Predictions of a model fitted to DFT for possibly hypothetical materials:

Task: estimate the ML-r2SCAN+rVV10 result for CuZn(110) deposited on VC(001) (rock salt structure) (remark: this method failed a lab check).
Answer: interface separation energy 2.0 J m⁻²

Task: estimate the ML-DFT (r2SCAN) result for ScTiAl5(101) (P4/mmm).
Answer: work function Φ 4.0 eV

Q: What does an ML model of the study of adsorption in HSE06+D4 (starting from r2SCAN's structures) give for the (10-10) surface of Ba3Nb2MnO9 (P63mc)?
A: The E_ads of CO (HSE06+D4) is -0.5 eV.

Q: What does ML-DFT (r2SCAN) give for Mg2AsNO7(110) (Cm)?
A: The specific surface energy is 0.6 J m⁻².

Q: What does ML-DFT (r2SCAN) give for LiCoPtO4 (P4122)?
A: The estimated bandgap is 1.7 eV.

Task: estimate the ML-r2SCAN+rVV10 result for C22H20CoN6O10 (P-1).
Answer: shear elastic modulus 9 GPa

Q: What does ML-r2SCAN with HSE06 band edges give for a Ga-site vacancy in InGa2P3 (Pna2_1) (remark: further charges may be stable)?
A: The (+1/0) charge transition level above the VBM is 0.9 eV.

Q: What does ML-DFT (r2SCAN) give for the (2-1-13) surface of YCd2SbO6 (R3)?
A: The VBM depth below vacuum is 6.1 eV.